{"compound": "Sc₂AlPb₃", "space_group": "Cmmm, No. 65", "system": "(010)-oriented surface", "method": "ML-r²SCAN", "workfunction [eV]": 3.82}